ML estimates (not simulated directly).

Calculations on 2L-Li₂CrTe₄ with ML-r2SCAN+rVV10 (remark: this method failed a lab check) yield a W_sep of 0.334 J/m^2.